Machine-learning estimates for real and hypothetical materials (not simulated directly):

[ML-r2SCAN+rVV10] Rb5AgRh4 (I4/mmm, no. 139): estimated band-gap energy = 0.00 eV
[ML-HSEsol] Li2CdSiO4 (P2_1, no. 4): formation energy = -2.32 eV atom⁻¹
[ML-r2SCAN+rVV10] Sr5PbSe6 (C2/m, no. 12): incompressibility = 48.2 GPa
[ML-r2SCAN meta-GGA] MnCu6Zn (P-6m2), (21-30) surface: specific surface energy = 1.61 J/m^2